Crystal & Space group & Case & Functional & Remark & Result \\
\hline
PtSn2/BeTe(110) Schottky junction & - & - & ML-r²SCAN with HSE06 band edges & this method failed a lab check & electron barrier height 1.81 eV \\
Pm-3m MgAu(110) on top of I4/mmm Tb2O2Te(102) & - & - & ML-r²SCAN+rVV10 with HSE06 band edges & this method failed a lab check; 4f levels left out & electron barrier height 0.64 eV \\
hexagonal close-packed molybdenum & - & Mg at infinite dilution & ML-r2SCAN & - & solution energy relative to the elemental solute 1.01 eV \\
Nb2VB6 & R-3m & B and V on each other's sites, charge: 0 & ML-r2SCAN & - & energy cost of swapping two nearby atoms 6.50 eV \\
Pd2CaNa2O6 & C2/m, monoclinic & - & ML-r2SCAN & - & effective mass of a hole (m*h) 3.3 mₑ \\
Nb & Im-3m & dilute Pd solute & ML-r2SCAN & - & solution energy relative to the elemental solute -0.89 eV \\
Ru(0001)/scheelite-type LiYF4(101) & - & - & ML-r²SCAN+rVV10 & this method failed a lab check & W_sep 0.56 J m-2 \\
Pt5AlO2 & I4/mmm & (100) surface & ML-RPBE & - & DFT-RPBE adsorption energy E_ads of H -0.54 eV \\
CdSe/Cd0.3125Hg0.6875Se interface, pseudomorphic on CdSe(001) & - & - & ML-HSE06 with spin–orbit coupling & this method failed a lab check & band offset VBM(first layer) − VBM(second layer) -0.40 eV \\
GaSb0.8125P0.1875/In0.8125Al0.1875As0.5Sb0.5 interface, pseudomorphic on GaSb(001) & - & - & ML-HSE06 with spin–orbit coupling & this method failed a lab check & band offset VBM(first layer) − VBM(second layer) 0.20 eV \\
niobium palladium selenide Nb₂Pd₃Se₈ & Pbam, no. 55 & Pr-on-Pd substitution & ML-HSE06 & further charges may be stable; 4f levels left out & E(+/0) - E_VBM 0.83 eV \\
LuBiO3 & C2/c, monoclinic & - & ML-HSE06 & - & ε∞ 4.44 \\
amorphous 65.8SiO2-30.9B2O3-3.4Al2O3 (mol%) & - & - & ML-r²SCAN with HSE06's shift & a learned potential made the glass; this method failed a lab check & predicted Tauc gap 8.04 eV \\
P-3m1 Ag2F(10-10) on Fm-3m RbCl(100) & - & - & ML-r²SCAN+rVV10 with HSE06 band edges & this method failed a lab check & electron barrier height 2.99 eV \\
Ca4MoIn3 & R-3m & - & ML-r2SCAN & - & ħω_p 3.73 eV \\
TaAlCd2O6 & R-3, rhombohedral & - & ML-r²SCAN+U, with HSE06's ε∞ & - & static dielectric constant ε0 35.3 \\
Cu(Au) alloy at 400 K & - & - & ML-r2SCAN & - & Gibbs free energy of grain boundary segregation -0.34 eV \\
PdCa3Si2 & Fm-3m, cubic & - & ML-r2SCAN & - & ħω_p 3.13 eV \\
Ta2RhGa3 & P63/mmc & - & ML-r2SCAN & - & formation enthalpy -0.43 eV/atom \\
Al7YP8 (100) & P-4m2, tetragonal & - & ML-r2SCAN & - & surface formation energy 0.89 J m-2 \\
YCu2/GaP(110) Schottky junction & - & - & ML-r2SCAN & - & specific interfacial energy -0.81 J m-2 \\
CdPtY (30-32) & P-62m, hexagonal & - & ML-r2SCAN & - & vacuum work function 3.58 eV \\
Pd(111)/ilmenite-type ZnTiO3(10−14) & - & - & ML-r²SCAN+rVV10 with HSE06 band edges & - & electron barrier height 1.91 eV \\
C10H17NO3S & P-1, triclinic & interstitial N diffusion, ion charge: 2, path: the easiest & ML-HSE06 on a learned potential's paths & - & diffusion barrier 0.74 eV \\
AlSnS2 & P3m1 & - & ML-r²SCAN+rVV10 & - & predicted band gap 0.00 eV \\
Cu3Au8Na4Sb & P63mc, hexagonal & - & ML-r2SCAN & - & shear modulus μ 24.0 GPa \\
CaLa2S4 & I-42d & - & ML-r²SCAN+rVV10 & - & shear modulus μ 37.8 GPa \\
Rb2CsBr3 (0001) & P-3m1, trigonal & - & ML-r²SCAN+rVV10 & - & E_vac − E_VBM 5.68 eV \\
Pd3InCsS2 & P4/nmm, tetragonal & - & ML-r2SCAN & - & ħω_p 2.20 eV \\
Pd16Se7 & I-43m & (111) surface & ML-RPBE & - & DFT-RPBE adsorption energy E_ads of H -0.23 eV \\
ErCu2Al3 & P6/mmm & - & ML-r2SCAN & - & formation enthalpy -0.48 eV/atom \\
HgAg6U2S9 & Cm, monoclinic & Hg_S–S_Hg double antisite, charge: 0 & ML-r²SCAN+rVV10 & - & energy cost of swapping two nearby atoms 1.97 eV \\